Surrogate-model predictions

With surrogate r²SCAN+rVV10, we obtain for the tetragonal Sr3Ti2O7(001)/tetragonal BaMoO4(001) interface a separation work of 0.86 J m-2. With surrogate r²SCAN+rVV10, we obtain for I41/amd Sn(110) on C2/m Sb2AsS2(20-1) (remark: this method failed a lab check: work of separation) a separation work of 0.5 J m-2.